Rough figures, taken from calculations and perturbed at random

Calculations on Ca on Al's site next to La on Al's site in alpha-Al2O3 (space group R-3c) with approximate HSE (remark: the host may rearrange around Ca_Al–La_Al(+1)) yield a charge-state transition level (2+/+) under the CBM of 7.74 eV.
With approximate HSE, we obtain for a defect pair of a F dopant on a C site and F at an interstitial site (F_C–F_i) in 4H-CSi (remark: at or just beyond a band edge in HSE06) a charge-state transition level (0/-) under the CBM of -0.23 eV.